Surrogate-model predictions

| crystal | case | theory | result |
|---|---|---|---|
| baddeleyite-type HfO2 | Re_Hf-Li_i pair | ML-estimated HSE06 | binding energy of the pair in charge state -1 1.09 eV |
| 3C-SiC | Al on Si's site next to Ge on Si's site | estimated HSE06 | binding energy (positive if they attract) (Al_Si(0) + Ge_Si(0) → Al_Si–Ge_Si(0)) -0.05 eV |